Machine-learning estimates, not calculations

surrogate r2SCAN+rVV10 gives hexagonal K₃Sb(0001) covered by tetragonal InGaAs₂(100) [zincblende (110)] a work of separation of 0.46 J/m².